Q: What does ML-DFT (r2SCAN) give for the (100) surface of SrO3 (space group P-421m)?
A: The ionization energy is 4.83 eV.

Task: estimate the ML-r²SCAN+rVV10 result for RbLaS2 (space group R-3m).
Answer: energy of formation -2.21 eV/atom

Task: estimate the ML-DFT (r2SCAN) result for BAlGeO5 (space group No. 11).
Answer: mean electron mass 0.49 m_e

Task: estimate the ML-hybrid DFT (HSE06) result for K5LiIn2NHS5 (space group Cc).
Answer: estimated band gap 3.24 eV

Q: What does ML-HSE06+SOC give for In0.4375Ga0.5625As/AlAs0.3125P0.6875 on GaP(001) (remark: this method failed a lab check)?
A: The electron barrier from the first layer into the second is -0.06 eV.

Q: What does ML-hybrid DFT (HSE06) give for the (001) surface of PaTiO4Cl (space group C2/m) (from the bulk band edges)?
A: The ionization energy is 8.87 eV.

Task: estimate the ML-DFT (r2SCAN) result for Nb7MoN12 (space group Pm).
Answer: phonon-limited resistivity at 300 K 149 μΩ cm

Task: estimate the ML-hybrid DFT (HSE06) result for a (102)-oriented TbIn2O4Br surface (space group No. 123) (from the bulk band edges) (remark: 4f levels left out).
Answer: ionization energy 7.04 eV

Q: What does an ML model of the study of a defect (r²SCAN, against HSE06's band edges) give for a Fe-for-Bi substitution (Fe_Bi) in Ca2BiMnO6 (space group No. 36) (remark: further charges may be stable)?
A: The defect's formation energy in mid-gap, under the growth that favours it is 1.13 eV.

Q: What does ML-r²SCAN+rVV10 with HSE06 band edges give for the VS2–single-layer SnSe interface (remark: this method failed a lab check)?
A: The electron barrier is 1.51 eV.

Q: What does ML-r²SCAN+rVV10 give for Ag2CdSiTe3Se (space group No. 8) (remark: without LO-TO splitting)?
A: The top optical phonon is 387 cm-1.

Task: estimate the ML-DFT (r2SCAN) result for a (100)-oriented Al7Mo9N19 surface (space group No. 203) (from the bulk band edges).
Answer: ionization energy 4.26 eV

Q: What does ML-DFT (r2SCAN) give for the interface between Cr3Si and In2AsP (110)?
A: The interface energy is 1.93 J/m².

Q: What does ML-r²SCAN+rVV10 with HSE06 band edges give for LaAsTe (001) on top of tetragonal HfO2 (001)?
A: The valence offset (film less substrate) is 4.67 eV.

Q: What does ML-hybrid DFT (HSE06) give for a Nb-for-Zr substitution (Nb_Zr) in MgZr2O5 (space group No. 63) (remark: further charges may be stable)?
A: The transition level above valence band (0/-1) is 5.15 eV.

Task: estimate the ML-r²SCAN+rVV10 result for amorphous Si65Hf35 oxide (remark: a learned potential made the glass).
Answer: Young's modulus 77 GPa